{"formula": "(SiO2)0.756(ZrO2)0.207(B2O3)0.036 glass", "xc": "ML-r2SCAN+rVV10", "remark": "a learned potential made the glass", "Young's modulus E [GPa]": 63}
{"formula": "(SnO2)0.802(Al2O3)0.138(In2O3)0.06 glass", "xc": "ML-r2SCAN+rVV10", "remark": "a learned potential made the glass", "Young's modulus E [GPa]": 136}
{"formula": "Ge21Si18Te48S13 glass (at.%)", "xc": "ML-r2SCAN+rVV10", "remark": "a learned potential made the glass", "Young's modulus E [GPa]": 20.0}
{"formula": "amorphous Te58Sn24Se18", "xc": "ML-r2SCAN+rVV10", "remark": "a learned potential made the glass", "Young's modulus E [GPa]": 22.3}
{"formula": "(Al2O3)0.397(Y2O3)0.328(SiO2)0.276 glass", "xc": "ML-r2SCAN+rVV10", "remark": "a learned potential made the glass", "Young's modulus E [GPa]": 114}
{"formula": "(TiO2)0.544(SiO2)0.431(Ta2O5)0.026 glass", "xc": "ML-r2SCAN+rVV10", "remark": "a learned potential made the glass", "Young's modulus E [GPa]": 80}
{"formula": "(Al2O3)0.46(HfO2)0.292(TiO2)0.248 glass", "xc": "ML-r2SCAN+rVV10", "remark": "a learned potential made the glass", "Young's modulus E [GPa]": 153}
{"formula": "Ge3Si5Te25Se67 glass (at.%)", "xc": "ML-r2SCAN+rVV10", "remark": "a learned potential made the glass", "Young's modulus E [GPa]": 14.4}
{"formula": "amorphous Ni62P11W27", "xc": "ML-r²SCAN", "remark": "a learned potential made the glass; the modulus is about 15% above a fully relaxed glass's", "Young's modulus E [GPa]": 163}
{"formula": "Fe37Co37B26 glass (at.%)", "xc": "ML-r²SCAN", "remark": "a learned potential made the glass; the modulus is about 15% above a fully relaxed glass's", "Young's modulus E [GPa]": 194}
{"formula": "amorphous Al32Hf28Y28Sc12 oxide", "xc": "ML-r2SCAN+rVV10", "remark": "a learned potential made the glass", "Young's modulus E [GPa]": 135}
{"formula": "amorphous B55Al34Fe11", "xc": "ML-r²SCAN", "remark": "a learned potential made the glass; the modulus is about 15% above a fully relaxed glass's", "Young's modulus E [GPa]": 178}